Approximate values from a learned model.

Crystal & Space group & System & Method & Remark & Result \\
\hline
Y15In4Bi12S5 & I4/m & - & ML-r2SCAN+rVV10 & - & shear modulus 36.3 GPa \\
Cu$_{3}$S$_{2}$Se$_{2}$Ta & Pmn2$_{1}$ & Hf-on-Ta substitution & an ML model of the study of a defect (r2SCAN, against HSE06's band edges) & further charges may be stable & E$_{form}$ (mid-gap Fermi level, growth conditions favoring the defect) 0.24 eV \\